These calculated values have been blurred a little, so none is exact.

For substitutional O on the As site at the Al0.5Ga0.5As/GaAs(001) interface (0.78·10¹⁴ at./cm²), approximate DFT-r2SCAN gives the E(solute at interface) − E(solute in bulk GaAs) as -1.09 eV.
Method: approximate DFT-HSE06; property: metastable charge-state transition level (2+/1+) under the CBM; structure: an O–Te defect pair (O_As–Te_As) in zinc-blende GaAs; value: 0.85 eV.
The predicted barrier height for holes going from the bottom layer to the top layer for the 2D heterostructure ZrNBr/BiITe (remark: this method failed a lab check: barrier for holes), using approximate r2SCAN+rVV10 with HSE06 band edges, is 1.0 eV.
Entry for Al2O3 with a crystalline Ta3WN4 metal gate, interfacial oxygen 2 nm⁻² (remark: a learned potential made the glass): approximate DFT-r2SCAN work per unit area to separate the interface without relaxation = 2.57 J/m^2.
For a system consisting of the amorphous Ti0.50(Si,Ge)0.50 contact to Si0.5Ge0.5 with Si replaced by Sb at film site 22 (neighbouring atoms 7 Ti, 1 Ge and 1 Si, wide sample 4), the approximate r2SCAN (Ansatz, on VASP's structure) n-SBH change is about -0.14 eV.
Checked the approximate r2SCAN (VASP, relaxed) n-SBH change for a substitutional indium impurity at the a-Ti0.50(Si,Ge)0.50-on-Si0.5Ge0.5 contact (sample 17, atomic plane 4, Si site 1, first shell of 2 Ge and 2 Si) and got 0.75 eV.
According to approximate DFT-HSE06, the shift of the VBO and CBO (AlAs − GaAs) for substitutional N on the As site at the AlAs/GaAs(001) interface (1.56·10¹⁴ at./cm²) equals about 0.00 eV.
As for Re solute in Ag at 500 K, the free energy of solute segregation to grain boundaries with approximate DFT-r2SCAN comes out at -0.2 eV.
Density functional theory with approximate PBE0 puts the charge-state transition level (5+/3+) referenced to the VBM for a Ca–N defect pair (Ca_Zr–N_O) in monoclinic ZrO2 (No. 14) (remark: Ca_Zr–N_O(+5) may not be converged) at 1.2 eV.
The approximate HSE06 (Ansatz, unrelaxed) functional places the n-SBH change for a-Ti0.50Si0.50/Si (contact sample 14, dopant: Ga_Si, plane 3, site 4, NN: 4 Si) at 0.36 eV.
According to approximate DFT-HSE06, the metastable charge-state transition level (1+/0) under the CBM for Cl on O's site next to interstitial O in monoclinic ZrO2 (P21/c) (remark: Cl_O–O_i(0) has rearranged away from the named sites) equals 2.53 eV.
